Estimated by a model fitted to DFT

formula, functional, remark, work of separation [J/m²]
C2/m Nb6C5(11-1) on a Cmce Ga(111) substrate, estimated r²SCAN+rVV10, -, 2.87
Fm-3m BaO(100) on a Cmc2_1 Rb2Se3(010) substrate, estimated r²SCAN+rVV10, -, 0.36
SrMoO4(001)/Cd(0001) interface, estimated r²SCAN+rVV10, this method failed a lab check: a work of adhesion's change between two substrates, 0.38
Pm-3m NbIr3(100) on F-43m AlAs(100), estimated r²SCAN+rVV10, this method failed a lab check: work of separation, 3.82
P6/mmm LaCu2(0001) on a P-3m1 CaMg2As2(0001) substrate, estimated r²SCAN+rVV10, this method failed a lab check: work of separation, 1.65
P6_3/mmc RhTe(10-11) on a R-3m Bi4Te3(10-14) substrate, estimated r²SCAN+rVV10, this method failed a lab check: work of separation, 1.35
P63/mmc RhTe(10-11) on Pm-3m NdCd(100), estimated r²SCAN+rVV10, -, 3.4
P-3m1 CaMg2Bi2(0001) on a R-3c RhF3(01-12) substrate, estimated r²SCAN+rVV10, -, 2.25
R-3m Y2C(0001) on a P2_1/c Co2Al9(001) substrate, estimated r²SCAN+rVV10, -, 2.64
Fm-3m ZrN(100) on an I4/mcm Zr2Si(101) substrate, estimated r²SCAN+rVV10, -, 2.68
Imm2 Cu2SnTe3(101) on P63/mmc Zr2InN(0001), estimated r²SCAN+rVV10, -, 2.66
P4_2/mnm V8N(110) on an I-42d ZnSnSb2(110) substrate, estimated r²SCAN+rVV10, this method failed a lab check: work of separation, 3.02
Fm-3m Au(110) on a Fm-3m Co2MnSi(111) substrate, estimated r²SCAN+rVV10, -, 3.24
P-6m2 WC(10-10) on an I-42d MgSiAs2(101) substrate, estimated r²SCAN+rVV10, this method failed a lab check: work of separation, 1.77
Fd-3m C(110) on a Pbca ZnAs(100) substrate, estimated r²SCAN+rVV10, -, 2.12
Pm-3n Mo3Ge(110) on Pm-3m LaCd(111), estimated r²SCAN+rVV10, -, 3.1
Pm-3m ScPd3(110) on a Fm-3m Cu(111) substrate, estimated r²SCAN+rVV10, -, 3.23
Cmcm ScSi(111) on an I4/m Ti4O5(100) substrate, estimated r²SCAN+rVV10, -, 2.15
P4/nmm ThOS(001) on a P4/nmm BaHBr(001) substrate, estimated r²SCAN+rVV10, -, 0.29
I41/amd Mg2NF(001) on F-43m SiC(110), estimated r²SCAN+rVV10, -, 2.25
R-3m Ca2PI(10-14) on P-4m2 InGaP2(100) [zincblende (110)], estimated r²SCAN+rVV10, -, 0.6
Pm-3m BaZrO3(100) on Fd-3m ZnAl2O4(100), estimated r²SCAN+rVV10, -, 2.21
Fm-3m Co(111) on a Fd-3m Ge(111) substrate, estimated r²SCAN+rVV10, this method failed a lab check: work of separation, 2.55
P-6m2 MoC(10-10) on a P2_1/c Pd7Se2(001) substrate, estimated r²SCAN+rVV10, -, 3.22
Pnma Cr3C2(001) on a Fm-3m ThP(100) substrate, estimated r²SCAN+rVV10, -, 2.85
P-43m Cu3TaSe4(110) on a P-4m2 AlGaAs2(100) [zincblende (110)] substrate, estimated r²SCAN+rVV10, -, 0.83
Cmcm SrSn(010) on a Pnma ScAlO3(110) substrate, estimated r²SCAN+rVV10, this method failed a lab check: work of separation, 1.41
Fm-3m ZrC(100) on a Fm-3m Rb2TeCl6(100) substrate, estimated r²SCAN+rVV10, this method failed a lab check: work of separation, 0.29
Fm-3m Ag(100) on an I4/mmm WSi2(001) substrate, estimated r²SCAN+rVV10, -, 2.23
Pm-3m ScPd3(100) on a P6_3/mmc Ti2GaC(0001) substrate, estimated r²SCAN+rVV10, -, 4.61
I4/mmm Y2BiO2(101) on a Cmcm ScSi(010) substrate, estimated r²SCAN+rVV10, -, 1.69
Pn-3m Cu2O(111) on a Pnma TcP3(100) substrate, estimated r²SCAN+rVV10, -, 1.83